Properties predicted by machine learning (not calculations)

ML-r2SCAN+rVV10 with HSE06 band edges run on Ag2SnTeS2 in Imm2, Al on Sn's site, in the growth that favours it most (remark: further charges may be stable) finished: midgap formation energy = 0.65 eV
an ML model of the study of a defect (r2SCAN+rVV10, against HSE06's band edges) run on tetragonal Al2 Sb4 Sn1 Zn1 in I-4, #82, H_i defect (remark: further charges may be stable) finished: energy of formation of the defect with the Fermi energy at the gap centre, in the growth limit that favours it = 1.78 eV
ML-r2SCAN with HSE06 band edges run on rhombohedral B1 Be6 N1 O6 in R3m, #160, Vac_Be defect, under the most favorable growth conditions for the defect (remark: further charges may be stable) finished: midgap formation energy = 0.73 eV
ML-r2SCAN+rVV10 with HSE06 band edges run on rhombohedral As2 K4 Zn1 in R-3m, #166, Sr_K defect, under the most favorable growth conditions for the defect (remark: further charges may be stable) finished: midgap formation energy = 0.01 eV
ML-r2SCAN+rVV10 with HSE06 band edges run on trigonal Ag1 P2 Sc1 Se6 in P-31c, #163, N_Se defect, under the most favorable growth conditions for the defect (remark: further charges may be stable) finished: midgap formation energy = 1.34 eV
ML-r2SCAN with HSE06 band edges run on rhombohedral Bi1 La1 O3 in R3c, #161, Co_La defect, under the most favorable growth conditions for the defect (remark: further charges may be stable) finished: midgap formation energy = 1.28 eV
ML-r2SCAN with HSE06 band edges run on monoclinic B1 Li3 N2 in P21/c, #14, B_i defect, under the most favorable growth conditions for the defect (remark: further charges may be stable) finished: midgap formation energy = 3.41 eV
ML-r2SCAN with HSE06 band edges run on tetragonal LiCa2C3H in P4/mbm, #127, Sn_C defect, under the most favorable growth conditions for the defect (remark: further charges may be stable) finished: midgap formation energy = 3.06 eV
an ML model of the study of a defect (r2SCAN, against HSE06's band edges) run on tetragonal Ag1 Cu1 I2 in I-42d, #122, Te_I defect (remark: further charges may be stable) finished: energy of formation of the defect with the Fermi energy at the gap centre, in the growth limit that favours it = 0.37 eV
ML-r2SCAN with HSE06 band edges run on monoclinic F8 Li2 Zn3 in C2/m, #12, Al_Zn defect, under the most favorable growth conditions for the defect (remark: further charges may be stable) finished: midgap formation energy = -0.75 eV
ML-r2SCAN with HSE06 band edges run on Au3SnP7 in P21/m, Zn on P's site, in the growth that favours it most (remark: further charges may be stable) finished: midgap formation energy = 1.04 eV
ML-r2SCAN+rVV10 with HSE06 band edges run on rhombohedral Sb1 Sc1 Se3 in R3m, #160, F_i defect, under the most favorable growth conditions for the defect (remark: further charges may be stable) finished: midgap formation energy = 0.66 eV
ML-r2SCAN with HSE06 band edges run on Sr2TiO4 in I4/mmm, N on O's site, in the growth that favours it most (remark: further charges may be stable) finished: midgap formation energy = 1.74 eV
ML-r2SCAN+rVV10 with HSE06 band edges run on cubic Au3 Nb1 Te4 in P-43m, #215, Ti_Nb defect, under the most favorable growth conditions for the defect (remark: further charges may be stable) finished: midgap formation energy = -0.18 eV
ML-r2SCAN with HSE06 band edges run on tetragonal As1 Ca3 Cs1 Si1 in P-421m, #113, Cs_i defect, under the most favorable growth conditions for the defect (remark: further charges may be stable) finished: midgap formation energy = 1.01 eV
ML-r2SCAN with HSE06 band edges run on cubic Ca3 Rh6 S4 Se8 in Fd-3m, #227, Ca_i defect, under the most favorable growth conditions for the defect (remark: further charges may be stable) finished: midgap formation energy = 2.58 eV